These calculated values have been blurred a little, so none is exact

HfZrO4 in Pc, Ta migration by the interstitial mechanism, ordered ferroelectric, charge +5 by approximate r²SCAN (remark: The r2SCAN search in the smaller supercell gave a path whose top lies 0.3 eV above this path's highest saddle in that same cell; r2SCAN's barrier changed by -0.65 eV from the smaller supercell to the larger, so it may not be converged in the cell's size) => migration barrier (along [1 0 -1]) 2.67 eV
GaAs (gallium(III) arsenide), diffusion of interstitial germanium, q=+2 by approximate r²SCAN => migration barrier (in all three dimensions) 1.39 eV
NiSi2 (nickel disilicide) in #225, diffusion of the Au_Ni-V_Ni complex, fluorite-type by approximate r²SCAN (remark: In r2SCAN the search met a form with two or more host atoms on other elements' sites, 3.1 eV under the path's top) => migration barrier (in all three dimensions) 4 eV
GeO2 (germania) in #136, diffusion of interstitial chromium, rutile, q=+3, unpaired electrons: 3 by approximate r²SCAN => migration barrier (along [1 0 0]) 1.6 eV
AlAs in F-43m, S migration by the vacancy mechanism, zinc-blende, on As's site, paired with a vacancy of As, charge +2 by approximate r²SCAN (remark: The guest and the vacancy have formal charges of one sign, so they may repel, and be kept together only by the definition) => migration barrier (in all three dimensions) 2.12 eV
Y3Al5O12 (yttrium aluminum garnet) in #230, diffusion of interstitial arsenic, garnet, q=+3 by approximate r²SCAN => migration barrier (along [1 1 1]) 0.26 eV
LiTaO3 (lithium tantalate) in #161, diffusion of interstitial chlorine, rhombohedral, q=+1 by approximate HSE => migration barrier (in all three dimensions) 0.76 eV
GaN (gallium(III) nitride), diffusion of interstitial manganese, q=+2, unpaired electrons: 5 by approximate r²SCAN => migration barrier (within the (0 0 1) plane) 1.31 eV
AlN in P63mc, Cl migration by the interstitial mechanism, wurtzite, charge +1 by approximate r²SCAN => migration barrier (in all three dimensions) 1.89 eV
HfO2 in Pca21, Fe migration by the interstitial mechanism, polar orthorhombic, charge 0, unpaired electrons: 2 by approximate r²SCAN => migration barrier (along [0 0 1]) 1.93 eV
Nb (niobium metal), diffusion of the Ga_Nb-V_Nb complex by approximate r²SCAN => migration barrier (in all three dimensions) 0.81 eV
BAs in F-43m, Sn migration by the interstitial mechanism, zinc-blende, charge 0 by approximate HSE => migration barrier (in all three dimensions) 2.97 eV